Approximate values: calculated results with some random noise added.

We consider BiOBr on GeS, for which the approximate r2SCAN+rVV10 with HSE06 band edges band offset CBM(top layer) − CBM(bottom layer) is -1.6 eV.
Within the approximate r²SCAN approximation, the acceptor ionization energy (0/1-) for Re on W's site next to a vacancy of S in 2H-WS2 (P63/mmc) takes the value 0.53 eV.
Approximate r²SCAN | C in place of Ge or Si at the interface of Ge on Si0.25Ge0.75(001) (1.59×10¹⁴ per cm²) (remark: the alloy is an ordered stand-in) | band offset shift (Ge − Si0.25Ge0.75) | about -0.02 eV
The approximate r2SCAN+rVV10 value of the work of separation W_sep for As2Te3(001) (C2/m) on a SrBi2Ta2O9(100) (Cmc2_1) substrate is about 0.26 J m-2.
Based on approximate HSE, the metastable (4+/3+) level's depth below the conduction band minimum for a C dopant on an O site complexed with a Sr dopant on a Zr site in monoclinic zirconia (P2_1/c, no. 14) (remark: C_O–Sr_Zr(+4) is lower with its parts further apart; the host may rearrange around C_O–Sr_Zr(+4); C_O–Sr_Zr(+4) may not be converged) is estimated at about 1.92 eV.
For the association energy (isolated defects minus complex) for Fermi level at the host's own trapped hole's level of a Cl dopant on an O site complexed with a Hf dopant on a Ga site in monoclinic gallium oxide, approximate HSE yields -0.74 eV.
The approximate r2SCAN (VASP, unrelaxed, k points: 2) result for the bulk-to-site segregation energy of P_i in the a-Ti0.50Si0.50 layer of a contact to Si (site 2, coordination 3 Ti + 5 Si, sample 23) is about 2.24 eV.
For the migration barrier within the (0 0 1) plane of Cu_{i} migration in beryllium oxide (BeO) (P6_3mc, no. 186, wurtzite, charge state +1), approximate r²SCAN yields about 0.3 eV.
Using approximate r²SCAN, we find that the ideal work of separation with unrelaxed surfaces for Re3Os on amorphous ZrO2 (remark: a learned potential made the glass) is about 2.48 J m-2.
